Machine-learning estimates, not calculations

When Hf_i diffusion in ZnSe (charge state +4) is calculated with ML-estimated DFT-r2SCAN, the migration barrier is 1.65 eV.
When an I–B defect pair (I_C–B_Si) in 4H-SiC (space group #186) is calculated with ML-estimated DFT-HSE06, the binding energy of the complex (B_Si^- + I_C^+ ⇌ (B_Si–I_C)^0, positive means attraction) is 2.17 eV.